Source of all values: a machine-learned model estimating the named method's output, not calculations or measurements. Some random noise has been added.

Within the ML-HSE06 approximation, the interstitial detachment energy (cost of moving the added interstitial far from the cluster, all species neutral) for the vacancy-centred N2V cluster in Si (Fd-3m) with the Ta interstitial attached takes the value 2.41 eV.
The predicted sequential binding energy (energy with which the preformed neutral cluster holds one further neutral interstitial) for an interstitial C atom added to a dopant-vacancy complex of composition InV in Ge (Fd-3m), using ML-HSE06, is 4.8 eV.
Within ML-HSE06, the neutral-pair binding energy (positive when the pair is more stable than its separate neutral parts) for C substituting for Si with Mn at an interstitial site as its nearest neighbour in SiGe (F-43m) comes to 1.10 eV.
For reference, the ML-HSE06 neutral complex binding energy for the H_i defect and C on the Ge sublattice side by side in Ge is 1.3 eV.
Modelling a single Sc interstitial next to interstitial Au in Si (Fd-3m) with ML-HSE06, one finds that the binding energy (separated minus paired, all defects neutral) is 1.5 eV.
Question: For a monovacancy with two Se and two Al substituted in its first shell in Si, what is the total association energy (energy released when the vacancy and all dopants come together, all species neutral) in ML-HSE06? Answer: 7.3 eV.
Our ML-HSE06 estimate of the sequential binding energy (energy with which the preformed neutral cluster holds one further neutral interstitial) for the vacancy-dopant cluster Be4V in Ge (Fd-3m) with Ni at an interstitial site attached is 1.9 eV.
